# Approximate values from a learned model (not simulated directly)

With ML-r2SCAN, we obtain for the (111) facet of CaMo2Si2C (P4/mmm, #123) a surface energy per unit area of 1.62 J/m^2. Calculations on the (110) surface of CrIr2Mg (Fm-3m) with ML-r2SCAN yield a surface energy per unit area of 2.15 J/m^2. Calculations on Mo2CoIr5 (Amm2) with ML-r2SCAN yield an electron-phonon resistivity at 300 K of 32.3 micro-ohm cm. Calculations on the (101) facet of Ti8NbSi15O47N (P1, #1) with ML-r2SCAN yield an ionization energy of 7.32 eV. With ML-r2SCAN, we obtain for LiDyTe2 (R-3m) an electron band mass of 0.41 m₀. Calculations on Fe migration by the vacancy mechanism in ZrCoFe2B (P4/mmm) (path: the easiest) with ML-r²SCAN on a learned potential's paths yield an activation energy for migration of 1.95 eV. Calculations on single-layer ZrS2 in contact with Sn(101) with ML-r²SCAN+rVV10 yield an unrelaxed interfacial cleavage energy of 0.47 J/m^2. Calculations on single-layer SnSe in contact with NbN(100) with ML-r²SCAN+rVV10 yield an unrelaxed interfacial cleavage energy of 1.52 J/m^2. Calculations on CsCuO(010) (Cmcm)/Y3Al5O12(110) (Ia-3d) with ML-r²SCAN+rVV10 with HSE06 band edges yield a valence band offset Ev(CsCuO) − Ev(Y3Al5O12) of 2.08 eV. With ML-HSE06, we obtain for a silicon-on-antimony antisite defect in chalcopyrite CdSiSb2 (remark: further charges may be stable) an ε(−1/0) − Ev of 0.03 eV. Calculations on amorphous Nb48B42Y10 oxide with ML-r2SCAN (remark: a learned potential made the glass) yield an εs of 13.4. With ML-r²SCAN+rVV10, we obtain for melt-quenched amorphous 55.2SiO2-34.3CaO-10.5Al2O3 (mol%) (remark: a learned potential made the glass) a density of 2.70 g/cm³. Calculations on ScIr6Ge6 (P6/mmm, #191) with ML-r2SCAN yield a predicted bandgap energy of 0.00 eV. With ML-r2SCAN, we obtain for Y11In6GaNi7Ge7 (C2/m, #12) a heat of formation of -0.75 eV per atom. With ML-r2SCAN, we obtain for a dilute Sb solute in W (Im-3m) a solution energy E_sol (elemental solute reference) of 2.21 eV. Calculations on Gd2Zn2O5 (Pnma) with ML-r²SCANh yield an ε_inf of 3.95. Calculations on a hydrogen interstitial defect in TiSnO3 (P21/m, #11) with ML-DD-RSH-CAM (remark: further charges may be stable) yield an ε(0/+1) − Ev of 2.27 eV. Calculations on Cs2KAlH6 (Fm-3m) with ML-r2SCAN (remark: without LO-TO splitting) yield a top zone-centre optical mode of 1435 cm-1. Calculations on an amorphous Al0.7Y0.3O1.29N0.14 gate dielectric on InGaAs2 with ML-r²SCAN with hybrid band edges (remark: a learned potential made the glass; this method failed a lab check) yield a conduction band offset (Al0.7Y0.3O1.29N0.14 relative to InGaAs2) of 2.81 eV. With ML-r2SCAN, we obtain for Sr9Ca3Sm2Ta6O31 (P-3m1, #164) a heat of formation of -3.29 eV per atom. With ML-r²SCAN with HSE06 band edges, we obtain for the V3Pt/4H-SiC(000-1) metal-semiconductor junction (remark: this method failed a lab check) an n-SBH of 1.24 eV. Calculations on AgZnAlO3 (P1, #1) with ML-HSE06 yield an ε_inf of 3.54. With ML-r²SCAN+rVV10, we obtain for Pm-3m MgAg(110) on F-43m GaAs(110) (remark: this method failed a lab check) an ideal work of separation of 1.27 J/m^2. Calculations on melt-quenched amorphous 58.9Ga2O3-19.6Al2O3-21.4SiO2 (mol%) with ML-r²SCAN+rVV10 (remark: a learned potential made the glass) yield an elastic modulus (E) of 113 GPa. With ML-r²SCAN+rVV10, we obtain for the (201) facet of Ba2Np3S8 (C2/m, #12) a surface energy per unit area of 0.58 J/m^2. Calculations on Hf6Mg6Sb7P10C (P63/mmc, #194) with ML-r²SCAN+rVV10 yield a heat of formation of -0.75 eV per atom. Calculations on the (111) facet of ordered Ga0.875Al0.125P (F-43m, #216) with ML-r2SCAN yield a surface energy per unit area of 1.25 J/m^2. With ML-r²SCAN with HSE06 band edges, we obtain for a sulfur-site vacancy in MgRaS2 (I-42d, #122) (in the growth that favours it most) (remark: further charges may be stable) a defect formation enthalpy with the Fermi energy at midgap of 0.19 eV. Calculations on melt-quenched amorphous Hf0.9Al0.1O1.542N0.272 with ML-r²SCAN+rVV10 (remark: a learned potential made the glass) yield a ΔE_form of -3.36 eV per atom. Calculations on the (100) facet of LiTiSe2 (Fd-3m, #227) with ML-r2SCAN yield a work function Φ of 4.17 eV. With ML-r²SCAN+U, we obtain for TeOF2 (P21, #4) an electron band mass of 1.79 m₀. With ML-r²SCAN+rVV10, we obtain for ordered BaIn0.5Al0.5Te2 (C2/c, #15) (remark: without LO-TO splitting) a top zone-centre optical mode of 318 cm-1.